Surrogate-model predictions

surrogate HSE06 gives He_i carrying total charge +2 in SiC (3C) a migration barrier of 1.95 eV.